Estimated by a model fitted to DFT

* diamond cubic Si [Fd-3m], Pt_Si-Sr_Si pair: ML-HSE06 (remark: shallow levels aren't counted) energy of the -1/-2 transition below the conduction band bottom 0.12 eV
* hexagonal La2O3, nearest-neighbor pair of Cd in place of one La atom and B in place of one La atom: surrogate HSE06 (remark: shallow levels aren't counted) transition level below conduction band (+1/0) 4.39 eV
* beta-Ga2O3, substitutional Sn on the Ga site and the Mo-on-Ga substitution on neighbouring sites: ML-HSE06 (remark: shallow levels aren't counted) E_C − ε(+3/+2) 2.47 eV
* SiGe, ordered as zinc blende (the real alloy is random), one Ge atom in an interstitial position as a nearest neighbour of substitutional C on the Si site: ML-predicted HSE06 (remark: shallow levels aren't counted) +2/0 level below the conduction band minimum 0.67 eV
* HfZrO4 [Pc], nearest-neighbor pair of a N atom occupying an O site and an In_Zr substitution, an ordered alloy: estimated HSE06 (remark: shallow levels aren't counted) transition level below conduction band (+4/+3) 4.34 eV
* 2H-WS2 [P63/mmc], Be on W's site next to Ta on W's site: ML-HSE06 (remark: shallow levels aren't counted) energy of the 0/-1 transition below the conduction band bottom 1.39 eV
* cubic InP [F-43m], Ga substituting for P immediately neighbouring the B_In substitutional defect: ML-estimated HSE06 (remark: shallow levels aren't counted) energy of the +4/+2 transition below the conduction band bottom 1.26 eV
* crystalline InGaZnO4, with Ga and Zn ordered in rows, Ba_Zn substitution next to zinc on the gallium site: ML-HSE06 (remark: shallow levels aren't counted) +1/0 thermodynamic level below the CBM 2.47 eV